ML-r²SCAN gives Ca7Cl2F12 [P-6] (at 300 K) a lattice thermal conductivity κ_l in the c direction of 2.28 W m-1 K-1.

ML-r²SCAN gives K₂NaPO₄ [Pnma] (at 300 kelvin) a lattice thermal conductivity κ_l in the c direction of 0.93 W m-1 K-1.

ML-r²SCAN gives LiZn₂GaSe₄ [Pm] (at 300 kelvin) a lattice thermal conductivity κ_l in the c direction of 4.9 W m-1 K-1.

ML-r2SCAN+rVV10 predicts that ordered SrSe₀.₈Te₀.₂ [I4/mmm] (at 300 kelvin) has a lattice thermal conductivity κ_l in the c direction of 6.3 W m-1 K-1.

ML-r²SCAN gives SrP [P6̄2m] (at 300 kelvin) a lattice thermal conductivity κ_l in the c direction of 5.5 W m-1 K-1.

ML-r²SCAN gives Tm₂O₂(CN₂) [P3̄m1] (at 300 kelvin) a lattice thermal conductivity κ_l in the c direction of 6.5 W m-1 K-1.

ML-r2SCAN+U predicts that FeSc(NbO₄)₂ [I4̄m2] (at 300 kelvin) has a lattice thermal conductivity κ_l in the c direction of 2.50 W m-1 K-1.

ML-r²SCAN predicts that YBiO₂Se [P2₁/m] (at 300 kelvin) has a lattice thermal conductivity κ_l in the c direction of 3.34 W m-1 K-1.

ML-r²SCAN predicts that Al₂Ge₃N₄ [Pca2₁] (at 300 kelvin) has a lattice thermal conductivity κ_l in the c direction of 49 W m-1 K-1.

ML-r2SCAN+U gives Y4CrFeCu2O13 [Pc] (at 300 K) a lattice thermal conductivity κ_l in the c direction of 3.9 W m-1 K-1.

ML-r²SCAN gives Sr₂CaCoO₆ [P2₁/c] (at 300 kelvin) a lattice thermal conductivity κ_l in the c direction of 2.60 W m-1 K-1.

ML-r²SCAN predicts that SnO [P2₁2₁2₁] (at 300 kelvin) has a lattice thermal conductivity κ_l in the c direction of 2.40 W m-1 K-1.

ML-r2SCAN+U gives LaScO₃ [Pnma] (at 300 kelvin) a lattice thermal conductivity κ_l in the c direction of 5.0 W m-1 K-1.

ML-r2SCAN+U predicts that LuCoO₃ [Pnma] (at 300 kelvin) has a lattice thermal conductivity κ_l in the c direction of 10.1 W m-1 K-1.

ML-r²SCAN predicts that SrRuO₄ [I4₁/a] (at 300 kelvin) has a lattice thermal conductivity κ_l in the c direction of 1.73 W m-1 K-1.

ML-r2SCAN+U+rVV10 predicts that AgZnF₆ [P1̄] (at 300 kelvin) has a lattice thermal conductivity κ_l in the c direction of 5.8 W m-1 K-1.

ML-r2SCAN+rVV10 gives Cs₃AlAs₂ [C2/c] (at 300 kelvin) a lattice thermal conductivity κ_l in the c direction of 0.54 W m-1 K-1.

ML-r2SCAN+U gives SrW2O6 [C2/m] (at 300 K) a lattice thermal conductivity κ_l in the c direction of 3.12 W m-1 K-1.

ML-r²SCAN predicts that CB₄O₈ [C2/c] (at 300 kelvin) has a lattice thermal conductivity κ_l in the c direction of 41 W m-1 K-1.

ML-r²SCAN predicts that Cs2TiTeSe2 [Cmcm] (at 300 K) has a lattice thermal conductivity κ_l in the c direction of 1.68 W m-1 K-1.

ML-r²SCAN predicts that Rb₂PbO₃ [P6₃/mcm] (at 300 kelvin) has a lattice thermal conductivity κ_l in the c direction of 2.92 W m-1 K-1.

ML-r²SCAN predicts that Cu₂ZnGeO₂S₂ [Fmm2] (at 300 kelvin) has a lattice thermal conductivity κ_l in the c direction of 4.4 W m-1 K-1.

ML-r²SCAN gives Tl₂InMoAsO₁₀ [P1] (at 300 kelvin) a lattice thermal conductivity κ_l in the c direction of 2.23 W m-1 K-1.

ML-r2SCAN+U gives Ba₃Au₂MoO₉ [P6₃mc] (at 300 kelvin) a lattice thermal conductivity κ_l in the c direction of 1.50 W m-1 K-1.

ML-r2SCAN+rVV10 predicts that Ca2BeAs2 [Cmc21] (at 300 K) has a lattice thermal conductivity κ_l in the c direction of 3.7 W m-1 K-1.

ML-r2SCAN+U predicts that Cu3HgO4 [Pmn21] (at 300 K) has a lattice thermal conductivity κ_l in the c direction of 2.81 W m-1 K-1.

ML-r2SCAN+U gives GeIrO3 [P21/c] (at 300 K) a lattice thermal conductivity κ_l in the c direction of 14.5 W m-1 K-1.

ML-r²SCAN predicts that BaRh₂S₄ [P4/nmm] (at 300 kelvin) has a lattice thermal conductivity κ_l in the c direction of 3.22 W m-1 K-1.

ML-r2SCAN+U+rVV10 predicts that RbCoCl₃ [Pm] (at 300 kelvin) has a lattice thermal conductivity κ_l in the c direction of 0.68 W m-1 K-1.

ML-r2SCAN+U predicts that CaCuFeF₇ [Cc] (at 300 kelvin) has a lattice thermal conductivity κ_l in the c direction of 1.39 W m-1 K-1.

ML-r2SCAN+U predicts that SrCuFeF7 [Cc] (at 300 K) has a lattice thermal conductivity κ_l in the c direction of 1.09 W m-1 K-1.

ML-r²SCAN gives CoAsO4 [I41/amd] (at 300 K) a lattice thermal conductivity κ_l in the c direction of 13.1 W m-1 K-1.